All results below come from a machine-learned surrogate that estimates what the named method would give; none is a calculation or measurement. Some random noise has been added.

The association energy (energy released on pairing, with all species neutral) that surrogate HSE06 assigns to the first-neighbour pair formed by a vacancy on the W sublattice and a single Hf atom replacing W in monolayer WS2 is about 0.3 eV.
The neutral-pair binding energy (positive when the pair is more stable than its separate neutral parts) for vanadium at an interstitial site immediately neighbouring a single Y atom replacing Si in 3C-SiC, according to surrogate HSE06, is 2.2 eV.
Note that the surrogate HSE06 binding energy (energy released when two neutral defects form a neutral pair) for Ge at a site normally held by Sn and an interstitial Zr atom in adjacent positions in the SnO lattice is about 0.7 eV.
When the first-neighbour pair formed by an extra Fe atom between lattice sites and the Au-on-C substitution in C (Fd-3m) is treated with surrogate HSE06, the pair binding strength (energy by which the neutral pair lies below its separate neutral constituents) is 4.87 eV.
Applied to Hf at an interstitial site trapped at a vacancy on the La sublattice in La2O3, surrogate HSE06 gives the neutral-pair binding energy (positive when the pair is more stable than its separate neutral parts) as about 9.0 eV.
Turning to Bi on the C sublattice immediately neighbouring one Mo atom in an interstitial position in C (Fd-3m) (remark: all defects neutral), the surrogate HSE06 pairwise binding energy amounts to about 0.4 eV.
